These calculated values have been blurred a little, so none is exact

When the H_i defect and the N_O substitutional defect side by side in polar orthorhombic HfO2 is calculated with approximate HSE06, the binding energy (positive if they attract) (Fermi level at the conduction band's bottom) is -0.43 eV.